Estimated by a model fitted to DFT

compound & functional & remark & W$_{sep}$ [J/m2] \\
\hline
Fm-3m Au(100) on F-43m TmNiSb(100) & surrogate r2SCAN+rVV10 & this method failed a lab check: work of separation & 2.39 \\
MgTa$_{2}$O$_{6}$(101) (P4$_{2}$/mnm) covered by Ta(110) (Im$\bar{3}$m) & surrogate r2SCAN+rVV10 & this method failed a lab check: work of separation & 2.23 \\
Pnnm Zr2Se(010) on Fm-3m Cu(111) & surrogate r2SCAN+rVV10 & - & 2.72 \\
BaGeO$_{3}$(001) (P2$_{1}$2$_{1}$2$_{1}$) covered by Pt$_{3}$Si(110) (C2/m) & surrogate r2SCAN+rVV10 & this method failed a lab check: work of separation & 1.18 \\
Cu$_{3}$TaSe$_{4}$(110) (P$\bar{4}$3m) covered by BaMoO$_{3}$(110) (Pm$\bar{3}$m) & surrogate r2SCAN+rVV10 & this method failed a lab check: work of separation & 0.95 \\
LiC(112) (Immm) covered by ZnGeP$_{2}$(100) (I$\bar{4}$2d) & surrogate r2SCAN+rVV10 & - & 0.79 \\
MgB$_{2}$(0001) (P6/mmm) covered by ZrMo$_{2}$(110) (Fd$\bar{3}$m) & surrogate r2SCAN+rVV10 & - & 5.54 \\
YOF(0001) (R$\bar{3}$m) covered by Lu$_{2}$Si$_{2}$O$_{7}$(110) (C2/m) & surrogate r2SCAN+rVV10 & - & 1.21 \\
Fd-3m SrPd2(100) on R-3m KLuS2(0001) & surrogate r2SCAN+rVV10 & this method failed a lab check: work of separation & 0.98 \\
P63/mmc AuSn(10-10) on R-3 CrBr3(0001) & surrogate r2SCAN+rVV10 & this method failed a lab check: work of separation & 0.32 \\
Pnma Co2Si(101) on P42/mnm MgF2(110) & surrogate r2SCAN+rVV10 & this method failed a lab check: work of separation & 0.74 \\
Si$_{3}$N$_{4}$(0001) (P6$_{3}$/m) covered by Ru$_{7}$B$_{3}$(0001) (P6$_{3}$mc) & surrogate r2SCAN+rVV10 & this method failed a lab check: work of separation & 3.91 \\
Fm-3m CoSi2(111) on Pmn21 TaIrTe4(001) & surrogate r2SCAN+rVV10 & - & 0.58 \\
Ni$_{2}$Si(210) (Co2Si structure)–CoAl(110) interface & surrogate r2SCAN+rVV10 & this method has passed no lab check, and failed one on pairs that react & 3.87 \\
P63/mmc CrSb(10-10) on Pnnm CrB4(101) & surrogate r2SCAN+rVV10 & - & 2.1 \\
Zr$_{3}$Te(100) (I$\bar{4}$) covered by ThRh$_{3}$(100) (Pm$\bar{3}$m) & surrogate r2SCAN+rVV10 & - & 4.67 \\
Cmcm FeAl6(100) on Fm-3m PbSe(100) & surrogate r2SCAN+rVV10 & this method failed a lab check: work of separation & 0.85 \\
SrHfO$_{3}$(001) (orthorhombic perovskite structure)–Cr(110) interface & surrogate r2SCAN+rVV10 & this method failed a lab check: a work of adhesion's change between two substrates & 2.11 \\
Co$_{3}$O$_{4}$(111) (Fd$\bar{3}$m) covered by LaFeO$_{3}$(110) (Pnma) & surrogate r2SCAN+rVV10 & - & 1.73 \\
Al$_{5}$C$_{3}$N(0001) (P6$_{3}$/mmc) covered by Pd$_{2}$Si(0001) (P$\bar{6}$2m) & surrogate r2SCAN+rVV10 & this method failed a lab check: work of separation & 2 \\
Nb$_{3}$Au(110) (Pm$\bar{3}$n) covered by SrPd$_{5}$(10$\bar{1}$0) (P6/mmm) & surrogate r2SCAN+rVV10 & - & 4.8 \\
RbAlF$_{4}$(001) (P4/mbm) covered by CdO(100) (Fm$\bar{3}$m) & surrogate r2SCAN+rVV10 & - & 0.18 \\
Pr$_{2}$O$_{2}$S(01$\bar{1}$1) (P$\bar{3}$m1) covered by KrF$_{2}$(101) (I4/mmm) & surrogate r2SCAN+rVV10 & - & 2.42 \\
Al(001) on NiSi(111) (MnP structure) & surrogate r2SCAN+rVV10 & this method has passed no lab check, and failed one on pairs that react & 2.73 \\
Cu$_{3}$AsS$_{4}$(010) (Pmn2$_{1}$) covered by Ir$_{4}$Si$_{5}$(001) (P2$_{1}$/m) & surrogate r2SCAN+rVV10 & this method failed a lab check: work of separation & 2.1 \\
P63/mmc Re(0001) on Fm-3m Cu(100) & surrogate r2SCAN+rVV10 & - & 3.93 \\
Ca(110) (Fm$\bar{3}$m) covered by Mo$_{2}$N(001) (I4$_{1}$/amd) & surrogate r2SCAN+rVV10 & - & 1.81 \\
CdSe(110) (F$\bar{4}$3m) covered by ScTaO$_{4}$(110) (P2/c) & surrogate r2SCAN+rVV10 & - & 0.46 \\
Rb$_{2}$O(111) (Fm$\bar{3}$m) covered by CaCd$_{2}$P$_{2}$(0001) (P$\bar{3}$m1) & surrogate r2SCAN+rVV10 & - & 0.58 \\
ZnF$_{2}$(110) (P4$_{2}$/mnm) covered by CrB(010) (Cmcm) & surrogate r2SCAN+rVV10 & this method failed a lab check: work of separation & 1.48 \\
I4/mmm In(110) on P-4m2 CdZnTe2(100) [zincblende (110)] & surrogate r2SCAN+rVV10 & this method failed a lab check: work of separation & 0.47 \\
NdGa$_{2}$(10$\bar{1}$2) (P6/mmm) covered by TiAlN$_{2}$(110) (P4/mmm) [rock salt (100)] & surrogate r2SCAN+rVV10 & - & 1.62 \\